Estimated by a model fitted to DFT

Task: estimate the ML-predicted HSE06 result for Cu on Si's site next to interstitial K in α-quartz SiO2 (space group P3221) (remark: shallow levels aren't counted).
Answer: transition level above valence band (0/-1) 2.57 eV

Task: estimate the surrogate HSE06 result for a Ge_Zr-N_i pair in m-zirconium dioxide (remark: shallow levels aren't counted).
Answer: transition level above valence band (+1/-1) 2.63 eV

Task: estimate the ML-r2SCAN result for B migration by the vacancy mechanism in GaSb (space group F-43m) (zinc-blende, on Ga's site, paired with a vacancy of Ga, charge +1).
Answer: migration barrier 2.05 eV

Task: estimate the ML-predicted HSE06 result for B on Ga's site next to Mn on Ga's site in zinc-blende GaAs (space group F-43m) (remark: shallow levels aren't counted).
Answer: transition level above valence band (0/-1) 0.35 eV

Task: estimate the estimated r2SCAN result for vacancy-assisted diffusion of substitutional Bi on C sites in carbon (space group Fd-3m) (diamond-cubic, neutral).
Answer: migration barrier 10.66 eV

Task: estimate the surrogate HSE06 result for a Ca_In-F_i pair in bixbyite indium(III) oxide (space group Ia-3) (remark: shallow levels aren't counted).
Answer: transition level below conduction band (-1/-2) 1.04 eV

Q: What does ML-HSE06 give for As on La's site next to Mg on La's site in hexagonal La2O3 (space group P-3m1)?
A: The binding energy (positive if they attract) (As_La(-4) + Mg_La(-1) → As_La–Mg_La(-5)) is -0.1 eV.

Task: estimate the ML-predicted HSE06 result for a Li_Ga-Nb_Ga pair in wurtzite gallium nitride.
Answer: binding energy (positive if they attract) (Fermi level at mid-gap) 2.25 eV

Q: What does ML-r2SCAN give for vacancy-assisted diffusion of substitutional Ru on Si sites in nickel monosilicide (space group Pnma) (orthorhombic)?
A: The migration barrier is 1.94 eV.

Task: estimate the estimated HSE06 result for a Ge_Sr-Sn_Ti pair in tetragonal STO (space group I4/mcm).
Answer: binding energy (positive if they attract) (Fermi level at the host's own trapped hole's level) 0.03 eV

Task: estimate the ML-HSE06 result for a Si_C-Y_Si pair in 4H-silicon carbide.
Answer: binding energy (positive if they attract) (between neutral defects) 0.54 eV

Q: What does ML-predicted HSE06 give for an Au_Si-Au_Si pair in silicon-I (remark: shallow levels aren't counted)?
A: The transition level below conduction band (+1/0) is 1.07 eV.

Task: estimate the ML-HSE06 result for a C_Ge-Fe_i pair in alpha-germanium.
Answer: binding energy (positive if they attract) (C_Ge(0) + Fe_i(+1) → C_Ge–Fe_i(+1)) 0.1 eV

Q: What does estimated r2SCAN give for Sb_i migration in gallium(III) oxide (space group C2/m) (β-phase, -1 charge state)?
A: The migration barrier is 0.48 eV.

Task: estimate the estimated HSE06 result for Ga on O's site next to N on O's site in cubic Sc2O3 (space group Ia-3) (remark: shallow levels aren't counted).
Answer: transition level above valence band (+2/0) 3.18 eV

Q: What does estimated HSE06 give for In on Zn's site next to Zr on Zn's site in wurtzite ZnO (space group P63mc)?
A: The binding energy (positive if they attract) (In_Zn(+1) + Zr_Zn(+2) → In_Zn–Zr_Zn(+3)) is -0.88 eV.

Q: What does estimated HSE06 give for a W_Ge-N_i pair in alpha-quartz germania (space group P3_121) (remark: shallow levels aren't counted)?
A: The transition level above valence band (+3/+2) is 0.72 eV.

Q: What does estimated r2SCAN give for Mo_i migration in beryllium oxide (space group P6_3mc) (wurtzite, +4 charge state)?
A: The migration barrier is 2.63 eV.

Q: What does surrogate HSE06 give for an As_Cd-Cu_i pair in sphalerite-type cadmium telluride (remark: shallow levels aren't counted)?
A: The transition level above valence band (+2/0) is 0.75 eV.

Task: estimate the ML-HSE06 result for Re on Zr's site next to interstitial Na in ZrSiO4 (space group I41/amd).
Answer: binding energy (positive if they attract) (Re_Zr(-1) + Na_i(+1) → Re_Zr–Na_i(0)) 0.94 eV

Task: estimate the ML-estimated r2SCAN result for Ru_i migration in ordered Si0.5Ge0.5 (space group F-43m) (ordered zinc-blende, +2 charge state).
Answer: migration barrier 1.17 eV

Task: estimate the surrogate HSE06 result for a Ta_Hf-Be_i pair in ordered Hf0.5Zr0.5O2 (space group Pc) (ordered alloy) (remark: shallow levels aren't counted).
Answer: transition level above valence band (-1/-2) 5 eV

Task: estimate the ML-HSE06 result for a Cl_S-Cl_i pair in cubic zinc sulphide.
Answer: binding energy (positive if they attract) (Cl_S(+1) + Cl_i(-1) → Cl_S–Cl_i(0)) 0.84 eV

Q: What does ML-predicted HSE06 give for a Fe_Hf-S_O pair in hafnia (space group Pca2_1)?
A: The binding energy (positive if they attract) (Fe_Hf(0) + S_O(+6) → Fe_Hf–S_O(+6)) is 1.62 eV.